Predictions of a model fitted to DFT

When tetragonal LaOF(001) deposited on cubic BaZrO₃(100) is calculated with ML-r²SCAN+rVV10 (remark: this method failed a lab check), the work of separation is 1.78 J/m².
When Lu₁₂Ta₈C₁₉ in R3̄m is calculated with ML-DFT (r2SCAN), the estimated band gap is 0.00 eV.
We ran ML-DFT (r2SCAN) on Ga₂Fe₃Zn in P4/mmm and found that its bulk modulus is 133 GPa.
We ran ML-r²SCAN+rVV10 with HSE06 band edges on I41/amd YPO4(100) on P42/mnm TiO2(110) and found that its valence offset (film less substrate) is -1.14 eV.
We ran ML-DFT (r2SCAN) on TaCa in contact with ZrO₂ (remark: a learned potential made the glass) and found that its unrelaxed work of separation is 3.22 J/m².
We ran ML-r²SCAN+rVV10 on 2L-WSe₂ (remark: this method failed a lab check) and found that its work of separation is 0.350 J/m².
We ran ML-DFT (r2SCAN) on Pt₃Sn/4H-SiC(0001) and found that its interface energy is 0.13 J/m².
We ran ML-DFT (r2SCAN) on a dilute Zr solute in body-centered cubic V and found that its heat of solution from its element is 1.18 eV.
When Cs₃In(OH)₆ in R3̄c is calculated with ML-DFT (r2SCAN), the mean electron effective mass is 0.41 electron masses.
When Rh₄Si₃Au in P6/mmm is calculated with ML-DFT (r2SCAN), the plasma frequency is 4.78 eV.
When a (110) slab of ordered Al₀.₅In₀.₂₅Ga₀.₂₅ in F4̄3m is calculated with ML-DFT (r2SCAN), the surface energy is 0.56 J/m².
We ran ML-hybrid DFT (HSE06) on the point defect V_Mn in Mn(N₂H₄)(SO₄) in Pc (remark: further charges may be stable) and found that its transition level above valence band (+1/0) is 0.42 eV.
We ran ML-r²SCAN+rVV10 with HSE06 band edges on a film of Pd(111) on zabuyelite-structured Li₂CO₃(001) and found that its electron barrier is 4.56 eV.
We ran ML-PBEsol+SOC on Ti₆Al₂N in Fm3̄m and found that its resistivity at 300 K is 151 μΩ cm.
When the Sc₀.₉B₀.₁O₁.₅/1L-MoS₂ interface is calculated with ML-r²SCAN with hybrid band edges (remark: a learned potential made the glass; this method failed a lab check), the electron barrier is 2.81 eV.
When SrNiGa in F4̄3m is calculated with ML-DFT (r2SCAN), the mean linear thermal expansion at 300 K is 19.1 ppm/K.
We ran ML-HSEsol on AlIn₂TiTaO₉ in P2₁ and found that its static dielectric constant is 33.5.
We ran ML-hybrid DFT (HSE06) on BaSc₃GeP₂RhO₁₄ in P1̄ and found that its estimated band gap is 4.09 eV.
When Li on Zn's site in CdZnS2 in P-4m2 is calculated with ML-r²SCAN with HSE06 band edges (remark: further charges may be stable), the transition level above valence band (0/-1) is 0.20 eV.
When amorphous Si89Al9Ti2 oxide is calculated with ML-DFT (r2SCAN) (remark: a learned potential made the glass), the formation energy is -2.93 eV/atom.
When a film of Mo(110) on antifluorite-structured Li₂O(111) is calculated with ML-r²SCAN+rVV10 with HSE06 band edges, the electron barrier is 4.78 eV.
When a neutral Se vacancy in Ag2InAlSe4 in I-4 (Se-rich) is calculated with ML-DFT (r2SCAN), the formation energy is 2.36 eV.
We ran ML-r²SCAN+rVV10 with HSE06 band edges on orthorhombic ZnSiN₂(010) with a rhombohedral BaNiF₆(112̄0) overlayer and found that its valence offset (film less substrate) is -2.59 eV.
When Rb₃AsSe₁₆ in Fd3̄ is calculated with ML-hybrid DFT (HSE06), the estimated band gap is 1.80 eV.
We ran an ML model of a dielectric-dependent hybrid+SOC on SrZr0.75Ge0.25O3/La0.5Y0.5ScO3 on K0.5Na0.5Ta0.5Nb0.5O3(001) (remark: this method failed a lab check) and found that its hole barrier from the first layer into the second is -0.53 eV.
We ran ML-r²SCAN+rVV10 on S and Cu on each other's sites in CuMn4S8 in F-43m (charge: 0) and found that its energy to exchange two nearby atoms is 2.68 eV.
When amorphous titanium-nickel-phosphorus (84 at.% Ti, 11 at.% Ni and 5 at.% P) is calculated with ML-DFT (r2SCAN) (remark: a learned potential made the glass), the density is 4.95 g/cm³.
When KTl4Br5 in Immm is calculated with ML-r²SCAN+rVV10, the estimated band gap is 2.78 eV.
We ran ML-r²SCAN and r²SCAN+rVV10 on KP in P212121 and found that its static dielectric constant is 9.5.
When Fm-3m Pb(111) on Pm-3m KZnF3(100), fit 3 is calculated with ML-r²SCAN+rVV10 (remark: this method failed a lab check), the work of separation is 0.48 J/m².
When Lu and Nb on each other's sites in LuNbO₄ in P2/c (charge: 0) is calculated with ML-DFT (r2SCAN), the energy to exchange two nearby atoms is 2.07 eV.
We ran ML-r²SCAN+rVV10 on Sr2Ga15Te12Pb3S8 in P63mc and found that its estimated band gap is 0.55 eV.